Estimates for ideal, clean interfaces

Ti-terminated titanium tin carbide (0001) (211 MAX structure)/sodium (110) interface / ML-estimated r2SCAN+rVV10 (remark: this method has passed no lab check, and failed one on pairs that react) / interface separation energy 1.3 J m⁻²
ceria (111) grown on MgAl2C2 (0001) / ML-estimated r2SCAN+rVV10 / work of separation per unit area 1.61 J m⁻²
Pm-3n Nb3Sn(100) on R-3c LaCuO3(01-12) / ML-estimated r2SCAN+rVV10 / work of separation per unit area 6.67 J m⁻²
La2Pd2O5 (100) grown on aluminum arsenide (110) / ML-estimated r2SCAN+rVV10 / work of separation per unit area 1.52 J m⁻²
yttrium dihydride (111) grown on Ba5Nb4O15 (0001) / ML-estimated r2SCAN+rVV10 (remark: this method failed a lab check: work of separation) / work of separation per unit area 0.73 J m⁻²
potassium triselenide (010) grown on potassium bromide (100) / ML-estimated r2SCAN+rVV10 / work of separation per unit area 0.29 J m⁻²
Fm-3m PaN(111) on C2/m NbSb2(20-1) / ML-estimated r2SCAN+rVV10 / work of separation per unit area 2.8 J m⁻²
cobalt monogermanide (100) grown on terbium nitride (100) / ML-estimated r2SCAN+rVV10 (remark: this method failed a lab check: work of separation) / work of separation per unit area 1.85 J m⁻²
aluminum niobate (001) grown on YCuS2 (100) / ML-estimated r2SCAN+rVV10 / work of separation per unit area 0.64 J m⁻²
tantalum arsenide (101) grown on Mo3Ge (111) / ML-estimated r2SCAN+rVV10 / work of separation per unit area 3.86 J m⁻²
Cmcm CaAg(010) on R-3m NaYS2(0001) / ML-estimated r2SCAN+rVV10 (remark: this method failed a lab check: work of separation) / work of separation per unit area 0.6 J m⁻²
ruthenium (0001) grown on lanthanum oxybromide (001) / ML-estimated r2SCAN+rVV10 (remark: this method failed a lab check: work of separation) / work of separation per unit area 0.48 J m⁻²
pentavanadium trisilicide (101) grown on MnIr (101) / ML-estimated r2SCAN+rVV10 / work of separation per unit area 4.19 J m⁻²
Pm (0001) grown on zirconium tritelluride (001) / ML-estimated r2SCAN+rVV10 / work of separation per unit area 2.12 J m⁻²
F-43m GaAs(110) on R-3m Bi2Se3(0001) / ML-estimated r2SCAN+rVV10 / work of separation per unit area 0.21 J m⁻²
Co2MnSi (111) grown on gallium arsenide (110) / ML-estimated r2SCAN+rVV10 (remark: this method failed a lab check: work of separation) / work of separation per unit area 2.5 J m⁻²
Ga(010) on TaN-ended TaN(10−11) (tungsten carbide structure) / ML-estimated r2SCAN+rVV10 (remark: this method has passed no lab check, and failed one on pairs that react) / interface separation energy 2.36 J m⁻²
hafnium digermanide (010) grown on calcium sulfide (100) / ML-estimated r2SCAN+rVV10 (remark: this method failed a lab check: work of separation) / work of separation per unit area 0.58 J m⁻²
iron (110) grown on beryllium selenide (111)A / ML-estimated r2SCAN+rVV10 (remark: this method failed a lab check: work of separation) / work of separation per unit area 1.53 J m⁻²
nickel arsenide (10-10) grown on cubic cadmium sulfide (100) / ML-estimated r2SCAN+rVV10 (remark: this method failed a lab check: work of separation) / work of separation per unit area 0.87 J m⁻²
Cu2CdSiTe4 (001) grown on Ba2PdF6 (100) / ML-estimated r2SCAN+rVV10 / work of separation per unit area 0.49 J m⁻²
AuZn (111) grown on TaMoN (001) / ML-estimated r2SCAN+rVV10 / work of separation per unit area 1.5 J m⁻²
tetrapalladium sulfide (001) grown on rhombohedral lanthanum aluminate (01-12) / ML-estimated r2SCAN+rVV10 (remark: this method failed a lab check: work of separation) / work of separation per unit area 1.99 J m⁻²
technetium (0001) grown on molybdenum diselenide (0001) / ML-estimated r2SCAN+rVV10 (remark: this method failed a lab check: work of separation) / work of separation per unit area 1.41 J m⁻²